Task: estimate the ML-DFT-r2SCAN result for NaAlO2 (P41212).
Answer: Tr(κL)/3 of the isotopically pure material at 300 K (BTE, r2SCAN functional) 5.2 W/mK

Task: estimate the ML-DFT-HSE06 result for Cs1 O11 P3 U1 (P-1, #2).
Answer: predicted band gap 4.30 eV

Q: What does ML-DFT-r2SCAN give for Ca2 P2 Zn1 (Cmc21, #36)?
A: The static dielectric constant κ is 16.2.

Q: What does ML-DFT-r2SCAN give for the (0001) surface of KTa(BO3)2 (R-3) (from the bulk band edges)?
A: The E_vac − E_VBM is 5.19 eV.

Task: estimate the ML-r2SCAN with HSE06 band edges result for a Lu vacancy defect (Vac_Lu) in Li3 Lu2 Sc1 Te6 (Pnna, #52) (defect formation energy minimized over growth conditions) (remark: further charges may be stable).
Answer: defect formation energy at mid-gap 0.52 eV

Q: What does ML-r2SCAN+rVV10 give for Si–Sn–O glass (29.3 at.% Si, 4 at.% Sn and 66.7 at.% O) (remark: a learned potential made the glass)?
A: The energy of formation ΔEf is -2.78 eV atom⁻¹.

Q: What does ML-r2SCAN+rVV10 give for a B20 PdGa(110)/fcc aluminum(110) junction (remark: this method failed a lab check)?
A: The interfacial work of separation is 2.70 J/m².

Q: What does ML-r2SCAN+rVV10 give for the (111) surface of TiMoCo2Ge2 (I-42d)?
A: The γ_surf is 2.80 J/m².

Q: What does ML-DFT-r2SCAN give for ErZn12 on β-Ga2O3(-201)?
A: The interface energy is -1.16 J/m².

Task: estimate the ML-r2SCAN+rVV10 result for a B2 PrMg(100)/cubic tantalum carbide (100) junction (remark: this method failed a lab check).
Answer: interfacial work of separation 2.12 J/m²

Task: estimate the ML-r2SCAN+rVV10 result for a (001)-oriented surface of Ag1 Ba4 Bi8 (Pmm2, #25).
Answer: work function 3.28 eV

Task: estimate the ML-DFT-r2SCAN result for Ge1 Mg1 O4 Zn1 (Imma, #74).
Answer: clamped-ion permittivity ε∞ computed with the r2SCAN functional 3.59

Task: estimate the ML-HSE06+SOC result for magnesium selenide/InAsP (P fraction 0.6875) (substrate: InP(001)) (remark: this method failed a lab check).
Answer: ΔEc (InAs0.3125P0.6875 relative to MgSe) -0.93 eV

Task: estimate the ML-DFT-r2SCAN result for Co1 La2 Sn4 (Amm2, #38).
Answer: shear modulus 36.5 GPa

Q: What does ML-r2SCAN+rVV10 give for a neutral Sn vacancy defect (Vac_Sn) in Cs1 Ni2 Sn2 (C2/m, #12) (tin-rich environment)?
A: The defect formation energy is 2.26 eV.

Task: estimate the ML-DFT-r2SCAN result for the O impurity in Al at T = 550 K.
Answer: free energy of solute segregation to grain boundaries -0.33 eV

Q: What does ML-DFT-r2SCAN give for Co1 Hg3 La16 Te4 (P-1, #2)?
A: The plasma energy ħω_p is 1.53 eV.

Q: What does ML-DFT-r2SCAN give for Hf7ZrGa4Ge2O26 (P2/m)?
A: The hole mass is 3.12 mₑ.

Q: What does ML-DFT-r2SCAN give for the HfRu/a-HfSiO4 interface (remark: a learned potential made the glass)?
A: The ideal work of separation with unrelaxed surfaces is 2.43 J/m².

Task: estimate the ML-r2SCAN+rVV10 result for Cs3 F9 Tl2 (R-3c, #167).
Answer: electron effective mass m* 0.78 mₑ

Task: estimate the ML-DFT-r2SCAN result for a dilute Ba impurity in Al.
Answer: solution energy relative to the elemental solute 3.25 eV

Task: estimate the ML-DFT-r2SCAN result for GeSiTeSe glass (atomic ratio Ge:Si:Te:Se = 7:11:36:46) (remark: a learned potential made the glass).
Answer: static dielectric constant 13.4

Q: What does ML-DFT-r2SCAN give for the niobium trialuminide/InGaP2(110) contact?
A: The interface energy is 1.14 J/m².

Q: What does ML-G0W0 with spin-orbit coupling give for As2 Ca3 Mg2 Te2 (R-3m, #166)?
A: The predicted band gap is 2.48 eV.

Task: estimate the ML-r2SCAN+rVV10 with HSE06 band edges result for fcc palladium(111) deposited on orthorhombic aluminum titanate (011) (remark: this method failed a lab check).
Answer: n-SBH 1.41 eV

Q: What does ML-r2SCAN with HSE06 band edges give for Ni2Ga3 on diamond(110) (remark: this method failed a lab check)?
A: The n-SBH is 4.26 eV.

Q: What does ML-DFT-r2SCAN give for a (112)-oriented surface of Cu3 Ti1 (P4/mmm, #123)?
A: The γ_surf is 1.88 J/m².

Q: What does ML-r2SCAN+rVV10 give for Si–Mg–Y–O glass (23.7 at.% Si, 8.9 at.% Mg, 4.4 at.% Y and 63 at.% O) (remark: a learned potential made the glass)?
A: The energy of formation ΔEf is -3.08 eV atom⁻¹.

Q: What does ML-DFT-r2SCAN give for In4 O8 Pd2 Sb1 (Cm, #8)?
A: The predicted band gap is 0.00 eV.

Task: estimate the ML-r2SCAN+rVV10 result for a cubic hafnium nitride (100)/cubic cesium bromide (100) junction (remark: this method failed a lab check).
Answer: interfacial work of separation 0.40 J/m²

Q: What does ML-r2SCAN with HSE06 band edges give for Al-site Ba (Ba_Al) in Al1 B1 Cu2 S4 (I-4, #82) (remark: further charges may be stable)?
A: The (0/-) level relative to the valence band maximum is 0.73 eV.

Task: estimate the ML-DFT-r2SCAN result for Zn4Mo (R-3m).
Answer: predicted band gap 0.00 eV